Learned estimates of DFT results for materials that may not exist

| Formula | Space group | System | Method | Remark | ε(+1/0) − E_v [eV] |
|---|---|---|---|---|---|
| GaP | P63mc | P on Ga's site | ML-DD-RSH-CAM | further charges may be stable | 1.21 |